Surrogate-model predictions

rutile GeO2, vacancy-assisted W on Ge sites (with V_Ge), q = -2; surrogate r2SCAN; migration barrier 3.47 eV
wurtzite AlN, B on Al's site next to O on N's site; estimated HSE06; complex binding energy for total charge -1 0.9 eV
Al2O3, Ru atom at an interstitial site [0], corundum; surrogate HSE06; activation energy for migration 2.13 eV
Si2N2O, Zr_int^+4, orthorhombic; ML-estimated HSE06; kinetic barrier to long-range diffusion 1.54 eV